Estimates, from a fitted model

Columns: ML-estimated atomic volume Ω [Å³]; ML-estimated melting point [kelvins]; ML-estimated coefficient of thermal conductivity [W/(cm K)]; ML-estimated bulk modulus [GPa]
CsFH3O4V 13.86, 641, 0.0109, 21.9
La₉Ag₄Se₉ 27.1, 1678, 0.067, 61
Pb₀.₇Sn₀.₃ 30.4, 492, 0.188, 42.2
Na3Cd4Sb3H12Se19 22.8, 621, 0.0070, 18.4
Pr₂Mg₅Sn 25.6, 1151, 0.136, 45.2
K5Sr3Si 55.5, 679, 0.0496, 8.2
SbPF₁₀ 14.81, 287, 0.0134, 10.7
Si5Sb3 23.3, 969, 0.079, 57
Cs5Lu3S6Te 33.6, 1567, 0.0090, 30.5
Yb5Mn3ClO12 12.45, 1981, 0.0343, 146
orthorhombic Sr₁.₈Ca₀.₂BN₂Br (space group Pnma, No. 62) 20.8, 1435, 0.0209, 52
RbSc(SeS₃)₂ 26.3, 771, 0.0094, 18.1
triclinic C₄H₈Br₄SRb (space group P1̄, No. 2) 16.59, 374, 0.0097, 9.0
NaCu₀.₄Ca₀.₆O₂ 12.33, 1292, 0.0346, 76
SbSCl 25.1, 638, 0.0124, 24.3
B₁₇H₁₇S₁.₉₆O₀.₀₄ 10.34, 497, 0.0403, 13.2
DySiRu 17.95, 1984, 0.102, 129
SmCuSb2 23.0, 1417, 0.193, 75
LaAgPdKr₃ 26.5, 761, 0.142, 36.0
Rb₂MgCr₂H₄O₁₀ 13.35, 813, 0.0156, 28.6
ErFe₀.₉₉Mn₀.₀₁O₃ 11.13, 2047, 0.0477, 187
Hg2GaAgS4 23.2, 1141, 0.0063, 57
monoclinic Na₁.₆K₀.₄TeW₂O₉ (space group Cc, No. 9) 14.04, 1062, 0.0130, 48.6
Rb2Sc2Se7 28.2, 1145, 0.0111, 28.4